Machine-learning estimates, not calculations

* orthorhombic SiS₂ (110) on an orthorhombic CuSbS₂ (001) substrate: surrogate r²SCAN+rVV10 work of separation 0.22 J/m²
* hexagonal CdSe (112̄0) on a rhombohedral TlBiTe₂ (0001) substrate: surrogate r²SCAN+rVV10 work of separation 0.33 J/m²
* Cd (0001)/LaScO₃ (001) interface: surrogate r²SCAN+rVV10 (remark: this method failed a lab check: a work of adhesion's change between two substrates) work of separation 0.61 J/m²
* Im-3m V(110) on P41212 SiO2(100): surrogate r²SCAN+rVV10 (remark: this method failed a lab check: work of separation) work of separation 3.14 J/m²
* tetragonal ZnF₂ (100) on a tetragonal Ba₃In₂O₆ (001) substrate: surrogate r²SCAN+rVV10 work of separation 0.72 J/m²
* double perovskite Ca₃WO₆ (101̄) on a cubic BAs (110) substrate: surrogate r²SCAN+rVV10 work of separation 1.51 J/m²
* cubic ZrRu (110) on a hexagonal Co (101̄1) substrate: surrogate r²SCAN+rVV10 work of separation 4.42 J/m²
* cubic Cu₃Au (110) on a rhombohedral ZnPtF₆ (011̄2) substrate: surrogate r²SCAN+rVV10 (remark: this method failed a lab check: work of separation) work of separation 1.14 J/m²
* ilmenite-type CaSnO₃ (011̄2) on a tetragonal AgGaS₂ (101) substrate: surrogate r²SCAN+rVV10 work of separation 0.97 J/m²
* Ir(111) on HfGeO4(001) (scheelite structure): surrogate r²SCAN+rVV10 (remark: this method failed a lab check: a work of adhesion's change between two substrates) work of separation 1.08 J/m²
* rhombohedral Ni₃Se₂ (101̄1) on a tetragonal PdHg (111) substrate: surrogate r²SCAN+rVV10 work of separation 1.62 J/m²
* cubic MgAg (110) on a monoclinic V₂O₅ (001) substrate: surrogate r²SCAN+rVV10 (remark: this method failed a lab check: work of separation) work of separation 2.12 J/m²
* tetragonal MoO₂ (100) on a monoclinic Ta₂Se₃ (101̄) substrate: surrogate r²SCAN+rVV10 work of separation 0.4 J/m²
* FeB-type ZrGe (001) on an orthorhombic PtSi (101) substrate: surrogate r²SCAN+rVV10 work of separation 2.63 J/m²
* hexagonal NiAs (101̄1) on a cubic NiAl (111) substrate: surrogate r²SCAN+rVV10 work of separation 3.1 J/m²
* P63/mmc Ru(0001) on Pm-3m PaIr3(100): surrogate r²SCAN+rVV10 work of separation 4.93 J/m²
* cubic Rb₂Te (111) on a tetragonal AgAlS₂ (103) substrate: surrogate r²SCAN+rVV10 work of separation 0.52 J/m²
* A15 Nb₃Au (100) on a hexagonal PdTe (0001) substrate: surrogate r²SCAN+rVV10 work of separation 3.52 J/m²
* β-PbF₂ (111) on a rhombohedral NiCl₂ (0001) substrate: surrogate r²SCAN+rVV10 work of separation 0.26 J/m²
* rhombohedral RbDyS₂ (101̄4) on a hexagonal CdS (101̄0) substrate: surrogate r²SCAN+rVV10 work of separation 0.61 J/m²
* fcc Au (100) on an orthorhombic CsS (011) substrate: surrogate r²SCAN+rVV10 (remark: this method failed a lab check: work of separation) work of separation 0.46 J/m²
* fcc Pd (110) on a chalcopyrite CuBS₂ (101) substrate: surrogate r²SCAN+rVV10 (remark: this method failed a lab check: work of separation) work of separation 2.44 J/m²
* cubic LuRh₂ (111) on a L12 VRh₃ (100) substrate: surrogate r²SCAN+rVV10 work of separation 4.9 J/m²
* orthorhombic Sb₂S₃ (100) on a monoclinic As₂Te₃ (001) substrate: surrogate r²SCAN+rVV10 work of separation 0.26 J/m²